ML estimates for materials that may not exist (not simulated directly)

La2Rh8As (Amm2) by ML-r2SCAN -> incompressibility 165 GPa
Mg3MnSi45Mo24Pt4 (P-3m1) by ML-r2SCAN -> unscreened plasma frequency ωp from the r²SCAN functional 2.05 eV
Sc6Co5Au (Cmmm) by ML-r2SCAN -> predicted band-gap energy 0.00 eV
ZrO2–SbSr interface by ML-r2SCAN (remark: a learned potential made the glass) -> work of separation W_sep without relaxation 1.87 J m-2
amorphous Si52Al40Sc8 oxide by an ML model of a learned potential -> mass density 2.52 g/cc
Hf4Rh7Sn6 (Im-3m) by ML-r2SCAN -> modulus of elasticity in shear 74 GPa
CaCu2ThS4 (001) surface (C2/m) by ML-r2SCAN -> E_vac − E_VBM 4.78 eV
Sr3Ga3N5 (P-1) by ML-r2SCAN -> high-frequency dielectric constant 5.57
Pm-3m NdCd(100) on I4mm Pb2ZrTiO6(100) [perovskite (110)] by ML-r2SCAN+rVV10 with HSE06 band edges (remark: this method failed a lab check; 4f levels left out) -> Schottky barrier Φn 0.52 eV
amorphous tin indium zinc yttrium oxide (Sn0.31In0.3Zn0.25Y0.14O1.53) by ML-r2SCAN+rVV10 (remark: a learned potential made the glass) -> E 112 GPa
anti-ThCr2Si2-type Gd2BiO2(101) grown on cubic Ar(110) by ML-r2SCAN+rVV10 (remark: this method failed a lab check) -> work of separation 0.16 J m-2
Ta3PdMn (Fmm2) by ML-r2SCAN -> formation energy -0.08 eV per atom